Rough figures, taken from calculations and perturbed at random

crystal  symmetry  system  method  migration barrier (within the (0 0 1) plane) [eV]
YOF  R-3m  Ga migration by the vacancy mechanism, rhombohedral, on Y's site, paired with a vacancy of Y, charge -3  approximate DFT-r2SCAN  3.23